Machine-learning estimates, not calculations

Formula & Theory & Remark & W$_{sep}$ [J m-2] \\
\hline
bcc Ta(100) grown on monoclinic NbTe$_{2}$(10$\bar{1}$) & surrogate r2SCAN+rVV10 & - & 2.42 \\
Rh(001) on Ta2C(01−11) (anti-CdI2 structure) & surrogate r2SCAN+rVV10 & this method has passed no lab check, and failed one on pairs that react & 5.08 \\
cubic HfRu(100) grown on cubic YPt$_{3}$(100) & surrogate r2SCAN+rVV10 & - & 5.95 \\
Pm-3m ScPd3(100) on P-421c Pd4S(110) & surrogate r2SCAN+rVV10 & - & 3.99 \\
P4/mmm MnIr(112) on Cmcm AgCuS(010) & surrogate r2SCAN+rVV10 & this method failed a lab check: work of separation & 2.46 \\
P63/mcm Hf5Al3N(10-10) on P4/nmm SnO(001) & surrogate r2SCAN+rVV10 & this method failed a lab check: work of separation & 1.08 \\
tetragonal TiAl$_{3}$(112) grown on orthorhombic LaGaO$_{3}$(001) & surrogate r2SCAN+rVV10 & this method failed a lab check: work of separation & 1.64 \\
tetragonal Zr$_{3}$Te(110) grown on C40 TaGe$_{2}$(10$\bar{1}$0) & surrogate r2SCAN+rVV10 & - & 4.08 \\
cubic GaP(100) grown on orthorhombic Rb$_{2}$Se$_{3}$(010) & surrogate r2SCAN+rVV10 & - & 0.55 \\
orthorhombic PbZrO$_{3}$(011) grown on CdSb-type ZnAs(001) & surrogate r2SCAN+rVV10 & - & 0.74 \\
orthorhombic ZrSi(111) grown on orthorhombic PtO$_{2}$(010) & surrogate r2SCAN+rVV10 & this method failed a lab check: work of separation & 4.09 \\
tetragonal BaSrTi$_{2}$O$_{6}$(110) [perovskite (100)] grown on cubic ZnS(110) & surrogate r2SCAN+rVV10 & - & 0.59 \\
cubic CoGa(110) grown on cubic CdSe(110) & surrogate r2SCAN+rVV10 & this method failed a lab check: work of separation & 1.1 \\
Pm-3m NiAl(110) on Cmcm HfGe2(010) & surrogate r2SCAN+rVV10 & - & 2.79 \\
fcc Co(111) grown on orthorhombic Ni$_{2}$Ge(101) & surrogate r2SCAN+rVV10 & - & 3.71 \\
cubic YSe(100) grown on δ-NbN(100) & surrogate r2SCAN+rVV10 & - & 1.09 \\
P63/mmc V2GaC(0001) on P3121 Te(10-10) & surrogate r2SCAN+rVV10 & this method failed a lab check: work of separation & 3.36 \\
chalcopyrite AgAlTe$_{2}$(110) grown on tetragonal Rb$_{2}$HgO$_{2}$(110) & surrogate r2SCAN+rVV10 & - & 0.32 \\
Ce(111)–N-ended ε-Fe2N-type Ta$_{2}$N($\bar{1}$2$\bar{1}$1) interface & surrogate r2SCAN+rVV10 & this method has passed no lab check, and failed one on pairs that react & 3.28 \\
hexagonal Pt$_{2}$Si$_{3}$(10$\bar{1}$0) grown on orthorhombic InS(100) & surrogate r2SCAN+rVV10 & this method failed a lab check: work of separation & 0.89 \\
orthorhombic CrB(010) grown on orthorhombic GeAsSe(001) & surrogate r2SCAN+rVV10 & this method failed a lab check: work of separation & 2.06 \\
Fm-3m KBr(100) on Pca21 HfO2(100) & surrogate r2SCAN+rVV10 & - & 0.36 \\
bcc Nb(110) grown on cubic In$_{2}$O$_{3}$(110) & surrogate r2SCAN+rVV10 & this method failed a lab check: work of separation & 3.36 \\
Ir(111)–fluorite-type BaF$_{2}$(111) interface & surrogate r2SCAN+rVV10 & this method failed a lab check: a work of adhesion's change between two substrates & 0.59 \\